Machine-learning estimates, not calculations

{"formula": "F-43m BeSe(111)A on P-3m1 SrMg2N2(0001)", "xc": "estimated r²SCAN+rVV10", "ideal work of separation [J m-2]": 2.07}
{"formula": "R-3m HgIn(01-12) on P4mm PbTiO3(210)", "xc": "estimated r²SCAN+rVV10", "remark": "this method failed a lab check: work of separation", "ideal work of separation [J m-2]": 0.86}
{"formula": "tetragonal Hf₂Si(101) on top of triclinic HfZrO₄(101) [baddeleyite (-101)]", "xc": "estimated r²SCAN+rVV10", "remark": "this method failed a lab check: work of separation", "ideal work of separation [J m-2]": 1.97}
{"formula": "hexagonal TiSe(101̄0) on top of cubic K₂Te(111)", "xc": "estimated r²SCAN+rVV10", "remark": "this method failed a lab check: work of separation", "ideal work of separation [J m-2]": 0.19}
{"formula": "rhombohedral Ti₅Al₂C₃(0001) on top of cubic Sr₃SnO(100)", "xc": "estimated r²SCAN+rVV10", "ideal work of separation [J m-2]": 2.07}
{"formula": "Fm-3m Rh(111) on R-3c LaAlO3(0001)", "xc": "estimated r²SCAN+rVV10", "remark": "this method failed a lab check: work of separation", "ideal work of separation [J m-2]": 1.15}
{"formula": "cubic YPt₃(100) on top of tetragonal NbAs(001)", "xc": "estimated r²SCAN+rVV10", "ideal work of separation [J m-2]": 4.84}
{"formula": "trigonal Ti₂O(101̄0) on top of rhombohedral NaInSe₂(101̄1)", "xc": "estimated r²SCAN+rVV10", "remark": "this method failed a lab check: work of separation", "ideal work of separation [J m-2]": 2.49}
{"formula": "Pm-3m FeNi3(100) on R-3m Bi(01-15)", "xc": "estimated r²SCAN+rVV10", "ideal work of separation [J m-2]": 2.17}
{"formula": "Pnnm Zr2Se(010) on Pmn21 Cu2MgSiS4(010)", "xc": "estimated r²SCAN+rVV10", "remark": "this method failed a lab check: work of separation", "ideal work of separation [J m-2]": 1.61}
{"formula": "cubic TbZn(110) on top of cubic LaSb(100)", "xc": "estimated r²SCAN+rVV10", "ideal work of separation [J m-2]": 1.48}
{"formula": "monoclinic Ni₅Ge₃(110) on top of cubic Ni(100)", "xc": "estimated r²SCAN+rVV10", "ideal work of separation [J m-2]": 3.77}